Neural-network predictions for possibly hypothetical materials (not calculations)

formula; theory; remark; result
NbSb2(10-1) [C2/m] on MgSiN2(100) [Pna2_1]; ML-r²SCAN+rVV10; this method failed a lab check; separation work 0.91 J m-2
ErS/4H-SiC(0001); ML-r²SCAN with HSE06 band edges; "this method failed a lab check; 4f levels left out"; n-type barrier height 1.43 eV